Machine-learning estimates, not calculations

| formula | symmetry | case | theory | remark | result |
|---|---|---|---|---|---|
| ZB GaAs | - | nearest-neighbour pair of substitutional S on the As site and a single Na interstitial | ML-estimated HSE06 | - | binding energy (positive if they attract) (between neutral defects) 0.04 eV |
| alpha-Al2O3 | R-3c | I_O-Sc_Al pair | ML-estimated HSE06 | shallow levels aren't counted | depth of the +2/+1 level below the CBM 7.23 eV |
| silicon | - | Sb_Si-Zn_Si complex | ML-estimated HSE06 | - | complex binding energy, Sb_Si(+1) + Zn_Si(-2) → Sb_Si–Zn_Si(-1) 1.2 eV |
| ferroelectric orthorhombic HfO2 | - | boron atom occupying a hafnium site next to tantalum replacing a hafnium atom | ML-HSE06 | - | binding energy (positive if they attract) (B_Hf(-1) + Ta_Hf(-3) → B_Hf–Ta_Hf(-4)) 0.2 eV |